ScB2(0001)/TiAl3(112) interface / ML-r2SCAN+rVV10 (remark: this method failed a lab check) / ideal work of separation 4.78 J/m2
KF(100)/Cs2PtCl6(100) interface / ML-r2SCAN+rVV10 (remark: this method failed a lab check) / ideal work of separation 0.14 J/m2
I4/mmm In(101) on Pm-3m BaSnO3(110) / ML-r2SCAN+rVV10 (remark: this method failed a lab check) / ideal work of separation 1.13 J/m2
InGaZnO4(11-20)/InP(110) interface / ML-r2SCAN+rVV10 (remark: this method failed a lab check) / ideal work of separation 1.00 J/m2